{"formula": "orthorhombic PtO₂(010) on an orthorhombic GdScO₃(100) substrate", "xc": "ML-r²SCAN+rVV10", "remark": "this method failed a lab check", "work of separation [J/m²]": 2.84}
{"formula": "K₀.₅Na₀.₅Ta₀.₅Sb₀.₅O₃/K₀.₅Ag₀.₅NbO₃ heterojunction, pseudomorphic on SrZr₀.₅Hf₀.₅O₃(001)", "xc": "an ML model of a dielectric-dependent hybrid + spin-orbit coupling", "remark": "this method failed a lab check", "electron barrier from the first layer into the second [eV]": -1.21}
{"formula": "Bi₆MoO₁₂", "sg": "R3̄", "case": "V_Bi× defect, Bi-rich growth conditions", "xc": "ML-DFT-r2SCAN", "formation energy [eV]": 4.83}
{"formula": "Rb₃CrO₄", "sg": "P2₁2₁2₁", "xc": "ML-r²SCAN+U", "mean electron effective mass [electron masses]": 15.2}
{"formula": "R-3m SrZrN2(10-14) on R-3m RbHoSe2(10-14)", "xc": "ML-r²SCAN+rVV10 with HSE06 band edges", "remark": "4f levels left out", "valence offset (film less substrate) [eV]": 0.44}
{"formula": "BaSi₆/Si(111) interface", "xc": "ML-r²SCAN with HSE06 band edges", "remark": "this method failed a lab check", "electron barrier [eV]": 0.66}
{"formula": "Zn2GaTaN4", "sg": "Pmn21", "case": "(010) surface", "xc": "ML-r²SCAN+rVV10", "surface energy [J/m²]": 1.22}
{"formula": "LiV₃GaFeAsO₁₃", "sg": "P1̄", "xc": "ML-r²SCAN+U", "hole mass [m_e]": 25.7}